# Approximate values from a learned model for known or invented materials (not simulated directly)

At the ML-r2SCAN+rVV10 level, K8Sb2S (Immm) shows an electron band mass of 0.217 m_e.

At the ML-r2SCAN+U level, Ta2NbCu9O12 (I23) shows an electron band mass of 1.15 m_e.

According to ML-r2SCAN+U, triclinic Ca2TiWO6 (P-1, #2) has an electron band mass of 0.97 m_e.

At the ML-r2SCAN level, CoAsP (P21/c) shows an electron band mass of 1.15 m_e.

At the ML-r2SCAN+rVV10 level, monoclinic LiGe(NH2)3 (P21/c, #14) shows an electron band mass of 0.64 m_e.

At the ML-r2SCAN+rVV10 level, rhombohedral Cs5K5Sn6HgSb8 (R-3m, #166) shows an electron band mass of 0.65 m_e.

At the ML-r2SCAN+rVV10 level, monoclinic C6H6N2O (P21/c, #14) shows an electron band mass of 4.7 m_e.

According to ML-r2SCAN, Cs3IrF6 (C2/m) has an electron band mass of 3.7 m_e.

At the ML-r2SCAN+rVV10 level, triclinic Cs7Th2Al2P7 (P1, #1) shows an electron band mass of 1.14 m_e.

At the ML-r2SCAN+rVV10 level, CsKAs2Se4 (C2) shows an electron band mass of 0.66 m_e.

According to ML-r2SCAN, trigonal Rb3SrZn2F9 (P-3m1, #164) has an electron band mass of 0.51 m_e.

At the ML-r2SCAN+rVV10 level, monoclinic BaCuTaSe4 (P21/m, #11) shows an electron band mass of 1.31 m_e.

At the ML-r2SCAN level, rhombohedral NiGe(SO4)3 (R3c, #161) shows an electron band mass of 0.76 m_e.

At the ML-r2SCAN level, PbGe2O6 (P-31m) shows an electron band mass of 0.175 m_e.

According to ML-r2SCAN, monoclinic Ra2CdAg2CuF14 (C2/c, #15) has an electron band mass of 20.8 m_e.

According to ML-r2SCAN+rVV10, Na4Ag2VCl8 (P4212) has an electron band mass of 0.53 m_e.